Learned estimates of DFT results for possibly hypothetical materials (not first-principles results)

ML-r2SCAN meta-GGA predicts that Ta5Ti16Cr8C3N10 (space group P-3m1) has a mean acoustic wave velocity of 4.87 km s⁻¹.
ML-r2SCAN meta-GGA predicts that AlSi3Sn2B2 (space group P3m1) has a mean acoustic wave velocity of 4.03 km s⁻¹.
ML-r2SCAN meta-GGA predicts that B6GaMg2SiTi2 (space group Cm, #8) has a mean acoustic wave velocity of 6.10 km s⁻¹.
ML-r2SCAN meta-GGA predicts that Al2MgRhYb (space group P4/nmm, #129) has a mean acoustic wave velocity of 2.70 km s⁻¹.
ML-r2SCAN meta-GGA gives Mo2TaNbC4 (space group P21/c) a mean acoustic wave velocity of 5.08 km s⁻¹.
ML-r2SCAN meta-GGA gives Y2PtIr4Sn3 (space group P-4m2) a mean acoustic wave velocity of 1.80 km s⁻¹.
ML-r2SCAN meta-GGA predicts that Mn5FeSiNi3Pt16 (space group Immm) has a mean acoustic wave velocity of 2.53 km s⁻¹.
ML-r2SCAN+U predicts that LiO6Y3 (space group R-3, #148) has a mean acoustic wave velocity of 3.49 km s⁻¹.